## BiScO3/Ba0.5Sr0.5Hf0.75Ti0.25O3 on KTaO3(001)
an ML model of a dielectric-dependent hybrid+SOC results
remark: this method failed a lab check
hole barrier from BiScO₃ into Ba₀.₅Sr₀.₅Hf₀.₇₅Ti₀.₂₅O₃: 1.11 eV

## β-AlGaO3/β-AlIn0.5Ga0.5O3 on β-Al1.5In0.25Ga0.25O3(010)
an ML model of a dielectric-dependent hybrid+SOC results
remark: this method failed a lab check
hole barrier from β-AlGaO₃ into β-AlIn₀.₅Ga₀.₅O₃: -0.02 eV

## interface of Ba₀.₅Sr₀.₅Zr₀.₂₅Sn₀.₇₅O₃ with SrSnO₃, strained to Ba₀.₅Pb₀.₅TiO₃ (001)
an ML model of a dielectric-dependent hybrid+SOC results
remark: this method failed a lab check
hole barrier from Ba₀.₅Sr₀.₅Zr₀.₂₅Sn₀.₇₅O₃ into SrSnO₃: 0.09 eV

## interface of β-Al₁.₂₅In₀.₂₅Ga₀.₅O₃ with β-Al₀.₇₅In₀.₂₅GaO₃, strained to β-Al₀.₂₅Ga₁.₇₅O₃ (010)
an ML model of a dielectric-dependent hybrid+SOC results
remark: this method failed a lab check
hole barrier from β-Al₁.₂₅In₀.₂₅Ga₀.₅O₃ into β-Al₀.₇₅In₀.₂₅GaO₃: -0.16 eV

## interface of BaTiO₃ with YGa₀.₂₅Lu₀.₇₅O₃, strained to KNbO₃ (001)
an ML model of a dielectric-dependent hybrid+SOC results
remark: this method failed a lab check
hole barrier from BaTiO₃ into YGa₀.₂₅Lu₀.₇₅O₃: -0.11 eV

## interface of β-Al₁.₂₅In₀.₅Ga₀.₂₅O₃ with β-Ga₂O₃, strained to β-Ga₂O₃ (010)
an ML model of a dielectric-dependent hybrid+SOC results
remark: this method failed a lab check
hole barrier from β-Al₁.₂₅In₀.₅Ga₀.₂₅O₃ into β-Ga₂O₃: -0.14 eV

## interface of KNbO₃ with SrSn₀.₇₅Ti₀.₂₅O₃, strained to KTaO₃ (001)
an ML model of a dielectric-dependent hybrid+SOC results
remark: this method failed a lab check
hole barrier from KNbO₃ into SrSn₀.₇₅Ti₀.₂₅O₃: 0.43 eV

## interface of BiAl₀.₅Sc₀.₅O₃ with SrHf₀.₅Sn₀.₅O₃, strained to PrScO₃ (001)
an ML model of a dielectric-dependent hybrid+SOC results
remark: this method failed a lab check
hole barrier from BiAl₀.₅Sc₀.₅O₃ into SrHf₀.₅Sn₀.₅O₃: 1.26 eV

## interface of SrZrO₃ with K₀.₅Ag₀.₅NbO₃, strained to PbTiO₃ (001)
an ML model of a dielectric-dependent hybrid+SOC results
remark: this method failed a lab check
hole barrier from SrZrO₃ into K₀.₅Ag₀.₅NbO₃: -0.81 eV

## interface of β-Al₀.₂₅In₀.₂₅Ga₁.₅O₃ with β-Al₀.₇₅Ga₁.₂₅O₃, strained to β-Al₀.₅Ga₁.₅O₃ (001)
an ML model of a dielectric-dependent hybrid+SOC results
remark: this method failed a lab check
hole barrier from β-Al₀.₂₅In₀.₂₅Ga₁.₅O₃ into β-Al₀.₇₅Ga₁.₂₅O₃: 0.10 eV

## interface of KTaO₃ with La₀.₅Y₀.₅Sc₀.₅Lu₀.₅O₃, strained to LaGaO₃ (001)
an ML model of a dielectric-dependent hybrid+SOC results
remark: this method failed a lab check
hole barrier from KTaO₃ into La₀.₅Y₀.₅Sc₀.₅Lu₀.₅O₃: -0.58 eV

## KTa0.5Nb0.5O3/NaSbO3 on SrTiO3(001)
an ML model of a dielectric-dependent hybrid+SOC results
remark: this method failed a lab check
hole barrier from KTa₀.₅Nb₀.₅O₃ into NaSbO₃: 0.65 eV